| crystal | theory | specific interfacial energy [J/m²] |
|---|---|---|
| TaPt2 contact to SiGe (100) | ML-r2SCAN meta-GGA | 0.4 |